# Approximate values from a learned model for possibly hypothetical materials

crystal, space group, functional, resistivity × MFP along the best axis [×10⁻¹⁶ Ω m²]
Ag2Al2In4Pd3, "P-3m1, no. 164", ML-r²SCAN, 12.0
B6Co19Cu6Ge6Si3, "R3, no. 146", ML-r²SCAN, 24.8
BaCdCuTe3, "Cmcm, no. 63", ML-r2SCAN+rVV10, 26.4
CuIr12Ni3, "P4/mmm, no. 123", ML-r²SCAN, 6.81
LiV3Cl8, R-3m, ML-r2SCAN+U+rVV10, 132
Al4BaZn3, "P4/mmm, no. 123", ML-r²SCAN, 12.5
Co5Cu2Ga, "Amm2, no. 38", ML-r²SCAN, 9.1
As6P3IrRh2W6, P3m1, ML-r²SCAN, 19.8